Estimates from a network trained on simulations for known or invented materials (not calculations):

ML-r²SCAN+rVV10 run on ML MoSSe (Se side down) supported on PtTe finished: rigid work of separation = 0.34 J/m²
ML-r²SCAN+rVV10 run on ML SnO supported on MoSi2 (110) finished: rigid work of separation = 1.30 J/m²
ML-r²SCAN+rVV10 run on ML antimonene supported on Zn (10-10) finished: rigid work of separation = 0.43 J/m²
ML-r²SCAN+rVV10 run on ML phosphorene supported on Hf (0001) finished: rigid work of separation = 5.05 J/m²
ML-r²SCAN+rVV10 run on ML HfS2 supported on ZrN (100) finished: rigid work of separation = 1.74 J/m²
ML-r²SCAN+rVV10 run on monolayer MoSe2 on Ca2N finished: rigid work of separation = 1.55 J/m²
ML-r²SCAN+rVV10 run on ML BiOBr supported on Cu (110) finished: rigid work of separation = 0.55 J/m²
ML-r²SCAN+rVV10 run on ML arsenene supported on W (100) finished: rigid work of separation = 5.23 J/m²